a crystalline Al3Ta gate electrode on ZrO2 was studied in ML-r2SCAN meta-GGA (remark: a learned potential made the glass; this method failed a lab check), where its effective work function equals 3.7 eV. Within ML-r2SCAN meta-GGA, a Co3Pb gate electrode on HfO2 (remark: a learned potential made the glass; this method failed a lab check) is found to have an effective work function of 4.3 eV.